Cu with I in solid solution (750 K); ML-r²SCAN; free energy of grain boundary segregation: -1.27 eV
a-Hf₀.₉₄Y₀.₀₆O₀.₇₉N₀.₇₉; ML-r2SCAN+rVV10 (remark: a learned potential made the glass); density (d): 9.83 g/cm^3
FeAl(PO4)2 (P21/m); ML-HSE06; predicted electronic band gap: 3.92 eV
R-3m Sr3V2O8(0001) on Fm-3m SrF2(111); ML-r2SCAN+rVV10 with HSE06 band edges; VBO (Sr₃V₂O₈ − SrF₂): 2.82 eV
a-ZnO-ZrO₂-WO₃-P₂O₅ (34.9 mol% ZrO₂, 14.8 mol% WO₃ and 5.8 mol% P₂O₅, balance ZnO); ML-r2SCAN+rVV10 (remark: a learned potential made the glass); tensile modulus: 85 GPa
PrHoSn₅O₉ (P3m1, No. 156); ML-r²SCAN; effective mass of electrons: 0.67 m_0
Pd6BiSe2 (I-4m2); ML-r2SCAN+rVV10; formation energy: -0.24 eV atom⁻¹
HfTaFe₂Ni₃W (P6/mmm, No. 191); ML-r²SCAN; predicted electronic band gap: 0.00 eV
ErMg (100)/GaPO₄ (101̄2) junction; ML-r2SCAN+rVV10 (remark: this method failed a lab check); work of separation: 3.97 J m-2
ScWMo (114) (Imma, No. 74); ML-r²SCAN; surface energy per unit area: 2.58 J m-2
monolayer SnS2 on Ru(10-11); ML-r2SCAN+rVV10; unrelaxed interfacial cleavage energy: 7.18 J m-2
W₈Ni₆ZnInSb₈ (F4̄3m, No. 216); ML-r²SCAN; bulk elastic modulus: 162 GPa